Estimated by a model fitted to DFT

Q: What does ML-estimated DFT-HSE06 give for Ga on Si's site next to interstitial vanadium (V, which isn't a vacancy) in 3C-SiC (F-43m)?
A: The binding energy of the complex (isolated defects minus complex) for (Ga_Si–vanadium_i)^+2 formed from Ga_Si^-1 + vanadium_i^+3 is 1.92 eV.